Machine-learning estimates, not calculations

[ML-predicted HSE06] zinc-blende InP (space group F-43m), one As atom in place of a host In atom paired with Zn substituting for In at nearest-neighbour distance: neutral binding energy = 1.24 eV
[estimated HSE06] h-BN, nearest-neighbor pair of a B vacancy and a La atom occupying a B site: energy lowering upon pairing, La_B(+1) + v_B(0) → La_B–v_B(+1) = 4.89 eV
[estimated HSE06] beta-Si3N4, Ag at a Si site next to Hf in place of one Si atom: stabilization energy of the pair in Ag_Si(-2) + Hf_Si(0) → Ag_Si–Hf_Si(-2) = 0.36 eV
[surrogate HSE06] zinc-blende BAs, In on B's site next to interstitial H: charge-conserving binding energy for In_B(0) + H_i(+1) → In_B–H_i(+1) = 0.39 eV
[ML-estimated HSE06] monoclinic ZrO2 (space group P21/c), substitutional indium on the zirconium sublattice next to an extra, interstitial cobalt atom: binding energy with the Fermi level at the conduction band's bottom = 0.27 eV
[ML-predicted HSE06] 2H-WS2 (space group P63/mmc), B_W-Nb_W complex: energy released by the reaction B_W(-2) + Nb_W(-1) → B_W–Nb_W(-3) = -0.92 eV
[ML-estimated HSE06] wurtzite AlN, nearest-neighbor pair of C substituting for N and C at an Al site: binding energy (positive if they attract) (Fermi level at the valence band's top) = 2.49 eV
[ML-predicted HSE06] beta-Ga2O3 (space group C2/m), Ga_i defect as a nearest neighbour of the Ti-on-Ga substitution: binding energy of the complex formed via Ti_Ga(0) + Ga_i(+3) → Ti_Ga–Ga_i(+3) = 0.41 eV
[ML-HSE06] α-quartz SiO2, single O interstitial adjacent to substitutional Nb on the Si site: energy released by the reaction Nb_Si(+1) + O_i(+1) → Nb_Si–O_i(+2) = -0.54 eV
[ML-HSE06] theta-Al2O3 (space group C2/m), C_O-Mg_Al complex: fixed-charge binding energy for C_O(+4) + Mg_Al(-1) → C_O–Mg_Al(+3) = 2.92 eV
[ML-HSE06] zinc-blende AlAs (space group F-43m), Ga on Al's site next to La on Al's site: binding energy (positive if they attract) (Ga_Al(0) + La_Al(0) → Ga_Al–La_Al(0)) = 0.05 eV
[ML-estimated HSE06] zinc-blende SiGe, single Sb atom replacing Ge and one Cr atom in place of a host Si atom on neighbouring sites, an ordered alloy: pair binding energy at total charge 0 = 0.64 eV
[ML-estimated HSE06] diamond (C), Sn substituting for C beside Co substituting for C: binding energy (positive if they attract) (Co_C(0) + Sn_C(0) → Co_C–Sn_C(0)) = -0.02 eV
[estimated HSE06] zinc-blende ZnS (space group F-43m), one O atom in an interstitial position paired with a single Nb atom replacing Zn at nearest-neighbour distance: energy gain upon Nb_Zn(+1) + O_i(0) → Nb_Zn–O_i(+1) = 0.39 eV
[estimated HSE06] wurtzite ZnO, Si_Zn-F_i pair: pair binding energy for a Fermi level at mid-gap = 1.07 eV
[ML-HSE06] monoclinic HfO2, S on the O site next to a C interstitial: equilibrium binding energy at the conduction band's bottom = 0.56 eV
[ML-estimated HSE06] α-quartz GeO2, Nb on the Ge sublattice next to the Hf-on-Ge substitution: energy gain upon Hf_Ge(0) + Nb_Ge(+1) → Hf_Ge–Nb_Ge(+1) = 0.2 eV
[estimated HSE06] diamond cubic Si, nearest-neighbour configuration of one Ag atom in place of a host Si atom and Bi substituting for Si: binding energy (positive if they attract) (between neutral defects) = 1.16 eV
[estimated HSE06] cubic GaAs, interstitial Be next to interstitial K: binding energy in the neutral charge state = 0.32 eV
[estimated HSE] 4H-SiC (space group P63mc), vanadium (V, which isn't a vacancy) on Si's site next to interstitial Cr: pairing energy (neutral defects, isolated defects minus complex) = 2.1 eV
[estimated HSE06] litharge-type SnO, Ga on Sn's site next to interstitial Cr: E_B (neutral) = 1.23 eV
[surrogate HSE06] CuAu-I ordered InGaAs2, complex of zinc substituting for gallium and a K_i interstitial, an ordered alloy: equilibrium binding energy at mid-gap = 0.4 eV
[ML-estimated HSE06] ZnTe (space group F-43m), substitutional Ni on the Zn sublattice paired with P at a Te site: binding energy (positive if they attract) (Fermi level at mid-gap) = 0.13 eV
[ML-HSE06] wurtzite GaN, nearest-neighbor pair of a N atom at an interstitial site and C in place of one N atom: binding energy of the pair in charge state +2 = 3.02 eV
[ML-estimated HSE06] hafnon (HfSiO4), nearest-neighbor pair of Ta in place of one Si atom and F replacing an O atom: E_B (neutral) = 2.46 eV
[ML-predicted HSE06] InGaZnO4 (space group P2/m), sodium on the indium site next to substitutional tantalum on the indium sublattice, an ordered alloy: equilibrium binding energy at the valence band's top = 0.29 eV
[ML-HSE06] zinc-blende ZnSe, complex of a Sn_Zn substitution and Sr in place of one Zn atom: binding energy with the Fermi level at the conduction band's bottom = 0.1 eV
[ML-HSE06] bulk 2H-MoS2, substitutional Nb on the Mo sublattice paired with a vacancy on the Mo site: energy gain upon Nb_Mo(-1) + v_Mo(0) + h⁺ → Nb_Mo–v_Mo(0) = 0.34 eV
[estimated HSE06] tetragonal SrTiO3, one C atom in place of a host Ti atom as a nearest neighbour of a single As atom replacing Ti: binding energy for As_Ti(+1) + C_Ti(0) → As_Ti–C_Ti(+1) = 0.21 eV
[estimated HSE06] bixbyite In2O3 (space group Ia-3), first-neighbour pair formed by Re substituting for In and H at an interstitial site: binding energy evaluated at the conduction band's bottom = -0.07 eV
[surrogate HSE06] zircon (ZrSiO4), Ti-on-Zr substitution paired with the Re-on-Si substitution at nearest-neighbour distance: binding energy for all-neutral constituents = 1.17 eV
[ML-estimated HSE06] hexagonal La2O3 (space group P-3m1), one Te atom in place of a host O atom directly beside substitutional Cu on the La site: pair binding energy at total charge -4 = 1.58 eV